A fitted model's guesses:

We ran ML-r2SCAN meta-GGA on NbPdPtAl (space group No. 36) and found that its plasma energy ħω_p is 3.3 eV.
We ran ML-r2SCAN meta-GGA on Li$_2$FeGa (space group No. 216) and found that its resistivity ρ at 300 K is 22 uOhm cm.
When MgTaPbO$_5$ (space group No. 63) is calculated with ML-r2SCAN meta-GGA, the shear modulus is 52 GPa.
When the point defect $\mathrm{V_{N}}^{0}$ in LaCr$_3$N (space group No. 221) (under nitrogen-rich conditions) is calculated with ML-r2SCAN meta-GGA, the energy of formation is 3.4 eV.